Estimates, from a fitted model

Columns: ML-estimated heat conductivity [W/m·K]; ML-estimated volume per atom [Å³]; ML-estimated bulk modulus B [gigapascals]
GaRb3Te3: 0.65, 41.3, 13.9
K3SrZn2Sb3: 1.14, 32.4, 27.0
Al4Pd3Y3: 17.5, 19.54, 98
Cl3Co: 1.89, 21.5, 23.1
Mn2P12Zr: 6.2, 15.54, 114
F4InNa: 2.92, 12.60, 63
Nb2NiSe6: 3.92, 20.8, 49.1
LiEuTi2O6: 3.22, 11.06, 160
ordered Al1.25In0.75O3: 8.9, 10.36, 202
CoO2Rb2: 1.49, 21.6, 33.6
Zr0.65Ti0.35CoSb: 12.3, 18.01, 132
Rb5Sr2P3Pb2O14: 0.92, 16.81, 46.8
BaSbSr: 0.96, 39.6, 30.9
Ag9Cd3S8Tl: 0.274, 21.2, 50.1
Mn3S6Si2: 2.93, 19.87, 42.8
HfIrSb: 7.5, 20.3, 170